Surrogate-model predictions

{"compound": "4H-SiC", "space_group": "P63mc", "system": "Se on Si's site next to Se on Si's site", "method": "ML-predicted HSE06", "association energy for Se_Si(0) + Se_Si(0) → Se_Si–Se_Si(0) [eV]": 0.71}
{"compound": "monoclinic HfO2", "space_group": "P21/c", "system": "interstitial N and a vacant O site side by side", "method": "surrogate HSE06", "remark": "shallow levels aren't counted", "energy of the +1/-1 transition above the valence band top [eV]": 3.05}
{"compound": "α-Al2O3", "space_group": "R-3c", "system": "C on Al's site next to Sn on Al's site", "method": "estimated HSE06", "neutral complex dissociation energy [eV]": 2.26}
{"compound": "β-Si3N4", "system": "nearest-neighbor pair of Re replacing a Si atom and As on the N site", "method": "ML-predicted HSE06", "remark": "shallow levels aren't counted", "+2/+1 thermodynamic level (from VBM) [eV]": 1.07}
{"compound": "monoclinic ZrO2", "system": "complex of an extra Mn atom between lattice sites and interstitial H at nearest-neighbour separation", "method": "estimated HSE06", "reaction energy gain for H_i(-1) + Mn_i(-1) → H_i–Mn_i(-2) [eV]": 0.07}